Rough figures, taken from calculations and perturbed at random

crystalline InGaZnO4, with Ga and Zn ordered in rows, Hf_In-Zn_Ga complex / approximate HSE06 / thermodynamic charge transition level (+1/0) from the valence band: 0.46 eV
monoclinic HfO2 (space group P21/c), O vacancy / approximate HSE06 / +2/+1 ionization level above the VBM: 3.47 eV
α-GaN, vacant N site beside a Si atom occupying a Ga site / approximate HSE06 / transition level above valence band (+2/+1): 2.51 eV
monoclinic ZrO2, N on the O site next to a H atom at an interstitial site / approximate HSE06 (remark: N_O–H_i(+6) may not be converged; N_O–H_i(+5) may not be converged) / ε(+6/+5) above the valence band maximum: 0.98 eV